Estimated by a model fitted to DFT

diamond cubic elemental silicon, pair made of substitutional Ag and substitutional Zn by ML-estimated HSE06 hybrid DFT => pair binding energy (Ag(Si)⁰ + Zn(Si)⁰ → (Ag(Si)-Zn(Si))⁰, > 0 is attractive) 1.8 eV
beta-trisilicon tetranitride (P6₃/m, hexagonal), pair made of a Te-for-N substitution and a Zn-for-Si substitution by ML-HSE06 hybrid DFT => pair binding energy (neutral defects, > 0 is attractive) 6.65 eV
orthorhombic HfO₂ (hafnium(IV) oxide) (Pca2₁, orthorhombic), pair made of a Be-for-Hf substitution and the Li interstitial by surrogate HSE06 hybrid DFT => pair binding energy (neutral defects, > 0 is attractive) 5.62 eV
wurtzite AlN (P63mc), Si on N's site next to interstitial Na by ML-HSE06 hybrid DFT => pair binding energy (Si(N)²⁺ + Naᵢ¹⁺ → (Si(N)-Naᵢ)³⁺, > 0 is attractive) -0.43 eV
wurtzite GaN (P63mc), Cl on N's site next to Nb on Ga's site by ML-HSE06 hybrid DFT => pair binding energy (Cl(N)²⁺ + Nb(Ga)¹⁺ → (Cl(N)-Nb(Ga))³⁺, > 0 is attractive) -0.79 eV
bixbyite diindium trioxide (Ia3̄, cubic), pair made of a Cl-for-O substitution and a Zn-for-In substitution by ML-HSE06 hybrid DFT => pair binding energy (neutral defects, > 0 is attractive) 2.89 eV